To the reader: each result here is what a machine-learned model estimates the named functional would give, not a calculation or measurement. Some random noise has been added.

Entry for the Ni(001)-on-bixbyite-type In2O3(110) interface carrying 12.4 atoms of F per square nanometre (remark: not checked against measurements): estimated r2SCAN relaxed work of adhesion = about 0.6 J/m².
The estimated r2SCAN result for the relaxed film-substrate work of separation of an overlayer of Ni(001) on β-gallia-type Ga2O3(010) with O at an areal density of 11.6 nm^-2 at the buried interface (remark: not checked against measurements) is 1.0 J/m2.
Modelling the Tl(0001)/rock salt-type ZrC(001) boundary decorated with C at a dose of 9.9e14 cm^-2 (remark: this method has passed no lab check, and failed one on pairs that react) with estimated r2SCAN+rVV10, one finds that the relaxed adhesion energy (work per area to split the interface, minimized over which surface keeps the impurity) is 0.5 J/m².
Estimated HSE06 | Cl on the O sublattice immediately neighbouring vanadium at an interstitial site in CeO2 | binding energy (neutral pair relative to its separate neutral parts, positive if bound) | -0.3 eV
According to estimated HSE06, the pair binding energy (energy of the isolated neutral defects minus that of the neutral pair) for a single Sb atom replacing Si and substitutional Sn on the Si site side by side in α-quartz SiO2 equals 0.86 eV.
For a substitutional P atom placed at the MgGa2 (relaxed from COD 1523559)-on-Si(111) interface (remark: an idealized interface), the interface segregation energy at the estimated r2SCAN level of theory is -1.3 eV.
